Surrogate-model predictions

According to ML-HSE, the (P_Zr + Ga_Zr) complex in monoclinic zirconium oxide (remark: shallow levels aren't counted) has a transition level (-4/-2) above E_v of 5.04 eV.
At the ML-estimated HSE level, Sn on Al's site next to Ti on Al's site in wurtzite AlN in P63mc (remark: shallow levels aren't counted) shows a double donor level (+1/+2) above E_v of 2.94 eV.
According to surrogate HSE, the (Ge_Si + Cl_Si) complex in diamond cubic elemental silicon in Fd3̄m, #227 (remark: shallow levels aren't counted) has a double donor level (+1/+2) above E_v of 0.53 eV.
According to estimated HSE, the (Sc_Al + C_O) complex in α-aluminium oxide (remark: shallow levels aren't counted) has a triple donor level (+2/+3) above E_v of 2.22 eV.
At the ML-predicted HSE level, the (Na_Si + B_Si) complex in 4H-carborundum in P6₃mc, #186 (remark: shallow levels aren't counted) shows a double acceptor level (-2/-1) above E_v of 1.4 eV.
At the ML-predicted HSE level, interstitial Fe next to interstitial Ni in HfO2 in Pca21 (remark: shallow levels aren't counted) shows a transition level (+4/+5) above E_v of 1.31 eV.
At the surrogate HSE level, the (v_Zr + N_O) complex in hafnium zirconate (HfZrO₄) in Pc, #7 (ordered arrangement of the alloy atoms) (remark: shallow levels aren't counted) shows a transition level (+1/+3) above E_v of 1.88 eV.